Estimates for ideal, clean interfaces

{"compound": "LuIr₂(110)/ZnSiN₂(010) interface", "method": "ML-estimated r2SCAN+rVV10", "remark": "this method failed a lab check: work of separation", "ideal work of separation (W_sep) [J m⁻²]": 2.51}
{"compound": "Ti(101̄0)/Sr₄As₂O(001) interface", "method": "ML-estimated r2SCAN+rVV10", "remark": "this method failed a lab check: work of separation", "ideal work of separation (W_sep) [J m⁻²]": 1.84}
{"compound": "BiSe₂(101̄)/Ge(111) interface", "method": "ML-estimated r2SCAN+rVV10", "ideal work of separation (W_sep) [J m⁻²]": 1.53}
{"compound": "NaBr(110)/Bi₂O₂Te(103) interface", "method": "ML-estimated r2SCAN+rVV10", "ideal work of separation (W_sep) [J m⁻²]": 0.4}
{"compound": "TaTe₂(201̄)/FeNi₃(110) interface", "method": "ML-estimated r2SCAN+rVV10", "ideal work of separation (W_sep) [J m⁻²]": 1.56}
{"compound": "Fm-3m Pd(100) on I41/a BaMoO4(101)", "method": "ML-estimated r2SCAN+rVV10", "remark": "this method failed a lab check: work of separation", "ideal work of separation (W_sep) [J m⁻²]": 0.74}
{"compound": "Pm-3m ZrRu(110) on P-3m1 MgI2(0001)", "method": "ML-estimated r2SCAN+rVV10", "remark": "this method failed a lab check: work of separation", "ideal work of separation (W_sep) [J m⁻²]": 0.43}
{"compound": "HfN(100)/Y₂C(0001) interface", "method": "ML-estimated r2SCAN+rVV10", "ideal work of separation (W_sep) [J m⁻²]": 1.82}
{"compound": "Ag(111)–MoO₃(100) interface", "method": "ML-estimated r2SCAN+rVV10", "remark": "this method failed a lab check: a work of adhesion's change between two substrates", "separation work [J m⁻²]": 0.78}
{"compound": "Pnma SrRuO3(010) on Fm-3m RbBr(100)", "method": "ML-estimated r2SCAN+rVV10", "remark": "this method failed a lab check: work of separation", "ideal work of separation (W_sep) [J m⁻²]": 0.53}
{"compound": "I4/mcm Nb5Ge3(110) on P42/mnm CoF2(100)", "method": "ML-estimated r2SCAN+rVV10", "remark": "this method failed a lab check: work of separation", "ideal work of separation (W_sep) [J m⁻²]": 1.98}
{"compound": "MoP(101̄1)/rhombohedral Ga₂O₃(0001) interface", "method": "ML-estimated r2SCAN+rVV10", "remark": "this method failed a lab check: work of separation", "ideal work of separation (W_sep) [J m⁻²]": 1.53}
{"compound": "LuMg(110)/ScB₂(112̄0) interface", "method": "ML-estimated r2SCAN+rVV10", "ideal work of separation (W_sep) [J m⁻²]": 3.99}
{"compound": "Zr₃Al₃C₅(0001)/CuInSe₂(101) interface", "method": "ML-estimated r2SCAN+rVV10", "remark": "this method failed a lab check: work of separation", "ideal work of separation (W_sep) [J m⁻²]": 1.8}
{"compound": "ThTe(110)/HfIr₃(111) interface", "method": "ML-estimated r2SCAN+rVV10", "ideal work of separation (W_sep) [J m⁻²]": 3.2}
{"compound": "NiPS₃(001)/InF₃(011̄2) interface", "method": "ML-estimated r2SCAN+rVV10", "ideal work of separation (W_sep) [J m⁻²]": 0.38}
{"compound": "Nb₂Se(100)/PtSn(101̄0) interface", "method": "ML-estimated r2SCAN+rVV10", "ideal work of separation (W_sep) [J m⁻²]": 1.46}
{"compound": "Y₂C₃(100)/CoGa(110) interface", "method": "ML-estimated r2SCAN+rVV10", "ideal work of separation (W_sep) [J m⁻²]": 2.2}
{"compound": "YB₄(001)/NiSi₃P₄(100) interface", "method": "ML-estimated r2SCAN+rVV10", "remark": "this method failed a lab check: work of separation", "ideal work of separation (W_sep) [J m⁻²]": 2.62}
{"compound": "Zr₃AlN(001)/Nb₃B₄(101) interface", "method": "ML-estimated r2SCAN+rVV10", "ideal work of separation (W_sep) [J m⁻²]": 3.69}
{"compound": "CaCl₂(110)/RbHoS₂(101̄4) interface", "method": "ML-estimated r2SCAN+rVV10", "ideal work of separation (W_sep) [J m⁻²]": 0.64}
{"compound": "Bi₂Te₂Se(0001)/ZnAs(010) interface", "method": "ML-estimated r2SCAN+rVV10", "ideal work of separation (W_sep) [J m⁻²]": 0.31}
{"compound": "Fm-3m NaBr(100) on I4/mmm Ba4Sb2O(001)", "method": "ML-estimated r2SCAN+rVV10", "ideal work of separation (W_sep) [J m⁻²]": 0.29}
{"compound": "YIr₂(111)/BaMg₂Sb₂(0001) interface", "method": "ML-estimated r2SCAN+rVV10", "remark": "this method failed a lab check: work of separation", "ideal work of separation (W_sep) [J m⁻²]": 2.48}